Properties predicted by machine learning (not first-principles results)

According to ML-r2SCAN with HSE06 band edges, GdSi on Cd2SeTe(110) (remark: this method failed a lab check; 4f levels left out) has an n-type Schottky barrier of -0.3 eV. According to ML-r2SCAN with HSE06 band edges, the Y2Au/GaN(10-10) metal-semiconductor junction (remark: this method failed a lab check) has an n-type Schottky barrier of 0.9 eV. At the ML-r2SCAN with HSE06 band edges level, the La2Sb/GaN(0001) metal-semiconductor junction (remark: this method failed a lab check) shows an n-type Schottky barrier of 0.3 eV. According to ML-r2SCAN with HSE06 band edges, the IrO2/BeTe(001) metal-semiconductor junction (remark: this method failed a lab check) has an n-type Schottky barrier of 2.5 eV. According to ML-r2SCAN with HSE06 band edges, the PtAl2/ZnTe(001) metal-semiconductor junction (remark: this method failed a lab check) has an n-type Schottky barrier of 1.2 eV. At the ML-r2SCAN with HSE06 band edges level, PtSn on AlP(001) (remark: this method failed a lab check) shows an n-type Schottky barrier of 0.9 eV. At the ML-r2SCAN with HSE06 band edges level, the Ta5B6/α-Ga2O3(11-20) metal-semiconductor junction (remark: this method failed a lab check) shows an n-type Schottky barrier of 0.4 eV. At the ML-r2SCAN with HSE06 band edges level, Mo2B on Si(111) (remark: this method failed a lab check) shows an n-type Schottky barrier of 0.5 eV. At the ML-r2SCAN with HSE06 band edges level, RuB2 on Ge(001) (remark: this method failed a lab check) shows an n-type Schottky barrier of 0.6 eV. According to ML-r2SCAN with HSE06 band edges, NbSi2 on O-terminated diamond(110) (remark: this method failed a lab check) has an n-type Schottky barrier of 3.0 eV. At the ML-r2SCAN with HSE06 band edges level, the HfRu/AlGaN2(0001) metal-semiconductor junction (remark: this method failed a lab check) shows an n-type Schottky barrier of 1.4 eV. According to ML-r2SCAN with HSE06 band edges, the Ca5Si3/ZnO(000-1) metal-semiconductor junction (remark: this method failed a lab check) has an n-type Schottky barrier of 0.1 eV. According to ML-r2SCAN with HSE06 band edges, the YSe/ZnO(0001) metal-semiconductor junction (remark: this method failed a lab check) has an n-type Schottky barrier of -0.2 eV. At the ML-r2SCAN with HSE06 band edges level, the Be5Au/Si(111) metal-semiconductor junction (remark: this method failed a lab check) shows an n-type Schottky barrier of 0.6 eV. According to ML-r2SCAN with HSE06 band edges, VSi2 on CdS(10-10) (remark: this method failed a lab check) has an n-type Schottky barrier of 0.2 eV. At the ML-r2SCAN with HSE06 band edges level, the Nb3Ga/ZnO(0001) metal-semiconductor junction (remark: this method failed a lab check) shows an n-type Schottky barrier of -0.6 eV. According to ML-r2SCAN with HSE06 band edges, the GdSi2/AlN(10-10) metal-semiconductor junction (remark: this method failed a lab check; 4f levels left out) has an n-type Schottky barrier of 2.4 eV. At the ML-r2SCAN with HSE06 band edges level, the Mo3Ge/In2AsP(001) metal-semiconductor junction (remark: this method failed a lab check) shows an n-type Schottky barrier of 0.0 eV. At the ML-r2SCAN with HSE06 band edges level, the LaPd3/Si(111) metal-semiconductor junction, with interfacial S (remark: this method failed a lab check) shows an n-type Schottky barrier of 0.6 eV. According to ML-r2SCAN with HSE06 band edges, the AuPb3/AlSb(110) metal-semiconductor junction (remark: this method failed a lab check) has an n-type Schottky barrier of 1.1 eV. According to ML-r2SCAN with HSE06 band edges, the YGa2/diamond(111) metal-semiconductor junction (remark: this method failed a lab check) has an n-type Schottky barrier of 4.0 eV. At the ML-r2SCAN with HSE06 band edges level, the Ta5Si3/AlGaAs2(110) metal-semiconductor junction (remark: this method failed a lab check) shows an n-type Schottky barrier of 0.8 eV. At the ML-r2SCAN with HSE06 band edges level, the Ag3Sb/AlGaSb2(001) metal-semiconductor junction (remark: this method failed a lab check) shows an n-type Schottky barrier of 0.6 eV. At the ML-r2SCAN with HSE06 band edges level, the LaRu2/diamond(110) metal-semiconductor junction (remark: this method failed a lab check) shows an n-type Schottky barrier of 4.1 eV.